Estimates, from a fitted model

For each compound: ML-estimated room-temperature resistivity [μΩ cm]; ML-estimated Debye temperature [kelvin]; ML-estimated bulk modulus [gigapascals]; ML-estimated shear modulus [gigapascals]; ML-estimated total thermal conductivity [W/(m K)]
B2 C1 Nd1 Rh2: 61 380 197 61 18.9
Fe5B6: 65 750 246 139 26.5
Ti6Ni16Al7 intermetallic: 120 400 160 68 9.4
copper gold chloride Cu3Au0.9Cl0.1 (#221): 6.9 280 148 46.3 108
lithium tungsten arsenide LiWAs2: 140 270 86 46.6 9.7
cesium iron germanide CsFeGe3: 170 200 37.7 22.0 2.72
Te2Rh12As7: 130 280 166 62 5.2
Al2Mo2.85W0.15C: 200 330 222 83 6.2
La0.8Ce0.2GaBi2: 110 170 61 23.9 4.45
LaAl0.98Si1.02: 50 470 84 56 3.77
BeCr2Ga: 53 520 142 88 18.5
gold chromium carbide Au2Cr3C: 90 310 175 76 6.7
AlCo3: 19 420 170 64 45.9
copper telluride Cu5Te3: 90 220 70 23.2 8.7
B2 Ge1 W5: 53 400 321 153 19.7
EuAlNi intermetallic: 73 250 66 33.1 10.5
titanium zinc silicide Ti3Zn3Si: 90 450 133 81 6.5
B1 Nd2 Ru7 Sn18: 170 260 107 51 3.41
dysprosium nickel iron carbide DyNi2Fe2C: 100 340 152 64 10.4
La3 Pt4 Si4: 140 260 141 43.2 7.8
gadolinium phosphide Gd6P7: 110 330 89 56 4.72
DyNi4Al8 intermetallic: 28 510 121 83 29.5
tantalum phosphide Ta8P: 100 260 219 89 7.9
MnPd4 intermetallic: 21 280 162 55 37.3